Estimated by a model fitted to DFT

Q: What does ML-r2SCAN give for the +6 state of W on interstitial sites in YF3 (Pnma) (orthorhombic)?
A: The kinetic barrier to long-range diffusion is 2.77 eV.

Q: What does surrogate r2SCAN give for interstitial Fe diffusion in Al2O3 (C2/m) (θ-phase, charge +2)?
A: The activation energy for migration is 0.55 eV.

Q: What does estimated r2SCAN give for Pt_i in the 0 charge state in LiTaO3 (rhombohedral)?
A: The migration energy is 1.36 eV.

Task: estimate the surrogate HSE06 result for Ni_Si bound to a nearest-neighbour Si vacancy, q = -1 in SiC (F-43m) (3C).
Answer: hopping barrier for long-range diffusion 4.08 eV

Task: estimate the ML-r2SCAN result for Sn hopping via vacancies in Au (Fm-3m) (fcc, on Au's site, paired with a vacancy of Au).
Answer: kinetic barrier to long-range diffusion 0.8 eV

Q: What does ML-r2SCAN give for the Mo_Zr-V_Zr pair in charge state -2 in ZrO2 (P21/c) (monoclinic)?
A: The hopping barrier for long-range diffusion is 3.09 eV.

Q: What does ML-predicted r2SCAN give for Sb migration by the interstitial mechanism in BeO (P63mc) (wurtzite, charge +3)?
A: The migration barrier is 2.45 eV.

Task: estimate the ML-r2SCAN result for interstitial Lu with charge +3 in SiGe, ordered as zinc blende (the real alloy is random).
Answer: migration barrier 1.6 eV

Q: What does surrogate r2SCAN give for interstitial Mo diffusion in HfSiO4 (I41/amd) (zircon-type, charge +3)?
A: The migration enthalpy is 0.99 eV.

Q: What does ML-predicted r2SCAN give for migration of interstitial Li in WS2 (P63/mmc) (bulk 2H, charge +1)?
A: The long-range migration barrier is 0.58 eV.

Q: What does ML-predicted r2SCAN give for As on interstitial sites [-1] in anatase TiO2?
A: The migration barrier is 1.12 eV.

Q: What does ML-estimated HSE06 give for F atom at an interstitial site, q = +1 in zinc-blende GaP?
A: The hopping barrier for long-range diffusion is 1.89 eV.